Estimates for ideal, clean interfaces

ML-estimated r2SCAN+rVV10 run on VSi₂ (0001)/Pt₃Sn (111) interface (remark: this method has passed no lab check, and failed one on pairs that react) finished: reversible work per unit area to separate the interface into two free surfaces = 3.69 J/m2
ML-estimated r2SCAN+rVV10 run on hexagonal LaZn₅ (0001) on a cubic ZrB₁₂ (111) substrate finished: work per unit area to separate the interface into two free surfaces = 4.13 J/m2
ML-estimated r2SCAN+rVV10 run on Pnma LaYO3(100) on R-3m RbTmO2(0001) finished: work per unit area to separate the interface into two free surfaces = 0.28 J/m2
ML-estimated r2SCAN+rVV10 run on cubic Ti₃AlC (100) on a hexagonal Ru (0001) substrate finished: work per unit area to separate the interface into two free surfaces = 4.6 J/m2
ML-estimated r2SCAN+rVV10 run on tetragonal TiAl₃ (001) on an orthorhombic YGe (001) substrate finished: work per unit area to separate the interface into two free surfaces = 2.23 J/m2
ML-estimated r2SCAN+rVV10 run on monoclinic CoGe (100) on a cubic TiIr₃ (100) substrate finished: work per unit area to separate the interface into two free surfaces = 4.17 J/m2
ML-estimated r2SCAN+rVV10 run on hexagonal YB₂ (101̄1) on a trigonal NiTe₂ (0001) substrate finished: work per unit area to separate the interface into two free surfaces = 1.55 J/m2
ML-estimated r2SCAN+rVV10 run on Mo₂N (100)/CuZn (110) interface (remark: this method has passed no lab check, and failed one on pairs that react) finished: reversible work per unit area to separate the interface into two free surfaces = 2.79 J/m2
ML-estimated r2SCAN+rVV10 run on Im-3m Fe(111) on Fm-3m Ag(111) finished: work per unit area to separate the interface into two free surfaces = 2.4 J/m2
ML-estimated r2SCAN+rVV10 run on P4/mmm TiAl(101) on C2/m NbAs2(10-1) finished: work per unit area to separate the interface into two free surfaces = 2.39 J/m2
ML-estimated r2SCAN+rVV10 run on P6/mmm LaZn5(11-21) on Pnma Ca2Si(001) (remark: this method failed a lab check: work of separation) finished: work per unit area to separate the interface into two free surfaces = 1.68 J/m2
ML-estimated r2SCAN+rVV10 run on tetragonal Hf₃Te₂ (001) on a cubic ScB₁₂ (100) substrate finished: work per unit area to separate the interface into two free surfaces = 0.55 J/m2
ML-estimated r2SCAN+rVV10 run on cubic FeRh (100) on a tetragonal XeF₂ (101) substrate (remark: this method failed a lab check: work of separation) finished: work per unit area to separate the interface into two free surfaces = 6.81 J/m2
ML-estimated r2SCAN+rVV10 run on orthorhombic Pt₃Ge₂ (100) on an orthorhombic HfSi (001) substrate finished: work per unit area to separate the interface into two free surfaces = 3.76 J/m2
ML-estimated r2SCAN+rVV10 run on cubic HoRh (110) on a tetragonal Mo₃B₂ (100) substrate finished: work per unit area to separate the interface into two free surfaces = 3.66 J/m2
ML-estimated r2SCAN+rVV10 run on cubic PrMg₂ (111) on a monoclinic TiO (201̄) substrate finished: work per unit area to separate the interface into two free surfaces = 1.84 J/m2
ML-estimated r2SCAN+rVV10 run on P21/m MoTe2(001) on P21/m TaSe3(001) finished: work per unit area to separate the interface into two free surfaces = 0.3 J/m2
ML-estimated r2SCAN+rVV10 run on cubic LiGa (110) on a hexagonal TaSi₂ (0001) substrate finished: work per unit area to separate the interface into two free surfaces = 2.04 J/m2
ML-estimated r2SCAN+rVV10 run on cubic HoTl (100) on an orthorhombic BaSiN₂ (010) substrate (remark: this method failed a lab check: work of separation) finished: work per unit area to separate the interface into two free surfaces = 1.11 J/m2
ML-estimated r2SCAN+rVV10 run on orthorhombic Bi₂GeO₅ (100) on an orthorhombic Bi₂SiO₅ (110) substrate finished: work per unit area to separate the interface into two free surfaces = 0.88 J/m2
ML-estimated r2SCAN+rVV10 run on hexagonal Nb₃Se₄ (101̄0) on a hexagonal NbAu₂ (101̄1) substrate finished: work per unit area to separate the interface into two free surfaces = 1.82 J/m2
ML-estimated r2SCAN+rVV10 run on cubic Co₂MnSi (110) on a cubic TbTe (100) substrate finished: work per unit area to separate the interface into two free surfaces = 1.88 J/m2
ML-estimated r2SCAN+rVV10 run on hexagonal NbAu₂ (101̄0) on a trigonal Mg₃Sb₂ (0001) substrate (remark: this method failed a lab check: work of separation) finished: work per unit area to separate the interface into two free surfaces = 2.38 J/m2
ML-estimated r2SCAN+rVV10 run on P63/mmc Ta4AlC3(0001) on R-3c InBO3(10-11) (remark: this method failed a lab check: work of separation) finished: work per unit area to separate the interface into two free surfaces = 2.4 J/m2
ML-estimated r2SCAN+rVV10 run on cubic Co₂FeAl (111) on a cubic Ca (111) substrate finished: work per unit area to separate the interface into two free surfaces = 3.11 J/m2
ML-estimated r2SCAN+rVV10 run on cubic Ra (100) on a cubic Ca₂Ta₂O₇ (100) substrate (remark: this method failed a lab check: work of separation) finished: work per unit area to separate the interface into two free surfaces = 1.13 J/m2
ML-estimated r2SCAN+rVV10 run on cubic VIr₃ (111) on a trigonal SiO₂ (011̄1) substrate (remark: this method failed a lab check: work of separation) finished: work per unit area to separate the interface into two free surfaces = 2.01 J/m2
ML-estimated r2SCAN+rVV10 run on hexagonal LaGa₂ (0001) on a tetragonal Ti₅Te₄ (110) substrate finished: work per unit area to separate the interface into two free surfaces = 1.52 J/m2
ML-estimated r2SCAN+rVV10 run on hexagonal Ta₂AlC (0001) on a cubic TiIr₃ (110) substrate finished: work per unit area to separate the interface into two free surfaces = 6.53 J/m2
ML-estimated r2SCAN+rVV10 run on monoclinic MoTe₂ (001) on a trigonal CaZn₂As₂ (101̄1) substrate (remark: this method failed a lab check: work of separation) finished: work per unit area to separate the interface into two free surfaces = 0.36 J/m2
ML-estimated r2SCAN+rVV10 run on orthorhombic Sr₂SnS₄ (010) on a cubic CdS (110) substrate finished: work per unit area to separate the interface into two free surfaces = 0.74 J/m2
ML-estimated r2SCAN+rVV10 run on monoclinic As₂Te₃ (001) on a cubic CuI (110) substrate finished: work per unit area to separate the interface into two free surfaces = 0.2 J/m2